1. Fd-3m Ca2Nb2O7(110) on P212121 Ag2SiO3(001): ML-r2SCAN+rVV10 with HSE06 band edges valence offset (film less substrate) -0.09 eV